Values estimated by a neural network for possibly hypothetical materials (not calculations):

[ML-r²SCAN] Sr4Al6ZnGa8Ag (space group F-43m): plasma frequency = 3.87 eV
[ML-r²SCAN+U] Rb4NaCe3O8 (rubidium sodium cerium oxide) (space group R-3m, No. 166): plasma frequency = 0.27 eV